Neural-network predictions for real and hypothetical materials (not simulated directly).

Calculations on 1L-WSSe (S side down) on a Mg(10-10) electrode with ML-r²SCAN+rVV10 yield a Wad (unrelaxed) of 0.56 J/m².

Calculations on a film of LuIr2(110) [Fd-3m] on ZrO2(210) [Pca2_1] with ML-r²SCAN+rVV10 (remark: this method failed a lab check) yield a work of separation per unit area of 2.36 J/m².